ML estimates (not simulated directly)

When BaCuAs (P6<sub>3</sub>/mmc, #194) is calculated with ML-r²SCAN, the mean linear thermal expansion at 300 K is 14.7 ppm/K.
When Y<sub>6</sub>Al<sub>2</sub>Bi (Immm, #71) is calculated with ML-r²SCAN, the predicted band gap is 0.00 eV.
We ran ML-HSE06 on Ac<sub>4</sub>V<sub>2</sub>O<sub>11</sub> (P1, #1) and found that its predicted band gap is 4.34 eV.
We ran ML-r2SCAN+rVV10 with HSE06 band edges on Pca2<sub>1</sub> Bi<sub>2</sub>MoO<sub>6</sub> (100) deposited on R-3m YOF (0001) and found that its valence offset (film less substrate) is 0.09 eV.
When La<sub>4</sub>Ge<sub>2</sub>Se<sub>5</sub> (R-3m, #166) is calculated with ML-r2SCAN+rVV10, the shear modulus is 23.3 GPa.
When Mn<sub>2</sub>AlAg<sub>2</sub>BTe<sub>6</sub> (I-4, #82) is calculated with ML-r²SCAN (remark: without LO-TO splitting), the highest zone-center phonon is 490 cm-1.
We ran ML-r2SCAN+rVV10 with HSE06 band edges on a Fm-3m Au (100) contact to Pnnm InS (100) (remark: this method failed a lab check) and found that its electron barrier is 0.16 eV.
We ran ML-HSE06 + SOC on the CdS/InAlSb (12.5% In) heterojunction, strained to GaAs (110) (remark: this method failed a lab check) and found that its electron barrier from the first layer into the second is 0.41 eV.